Sr5(BO3)3F (space group Cm) | ML-r2SCAN | gap slope with pressure 69 meV/GPa
VAu₅Pt₄ (space group P4/mmm, no. 123) | ML-r2SCAN | spin polarisation at Fermi level 2 %